Throughout this document, values are a machine-learned model's estimates of what the named functional would produce, not calculations or measurements. Some random noise has been added.

What does ML-predicted r2SCAN give for the film-substrate work of separation (including relaxation, with the impurity remaining on the surface where it is more stable) of the Bi(0001)/BiOCl(001) (matlockite structure) boundary decorated with Zr at 7.4 atoms per nm² (remark: not checked against measurements)? about 0.1 J/m2.
For Sn occupying one Ge site at the buried interface of PtGe2-covered Ge(001) (remark: an idealized interface), we find the ML-predicted r2SCAN segregation energy (energy change on moving the dopant from inside the semiconductor to its most stable interface site) to be -0.6 eV.
ML-predicted HSE06 defect-pair binding energy for the nearest-neighbour pair of substitutional Cu and an interstitial Zr atom in Si (remark: all defects neutral): about 2.5 eV.
The ML-predicted r2SCAN functional places the interfacial segregation energy (energy at the preferred interface site, taking the semiconductor interior as zero) for Se substituting for Ge in the interfacial region of amorphous La0.6Al0.4O1.5/Ge(001) (remark: an idealized interface; a learned potential made the glass) at -1.2 eV.
The ML-predicted HSE06 functional places the pair binding energy (energy of the isolated neutral defects minus that of the neutral pair) for the nearest-neighbour configuration of substitutional C on the W site and the Cd-on-W substitution in monolayer WS2 at 1.5 eV.
The table lists the ML-predicted r2SCAN+rVV10 relaxed work of adhesion for Bi(0001) in contact with Pd2Si(0001) (Fe2P structure) across an interface containing H at 3/4 monolayer coverage (remark: this method has passed no lab check, and failed one on pairs that react) as 0.8 J/m².
For reference, the ML-predicted r2SCAN relaxed work of separation (cost per unit area of detaching the film, with the impurity on the more favourable face) for the Ta(110)/rhombohedral trifluoride-type AlF3(10-10) interface after the addition of B at a coverage of 1/4 ML (remark: not checked against measurements) is 0.66 J/m2.
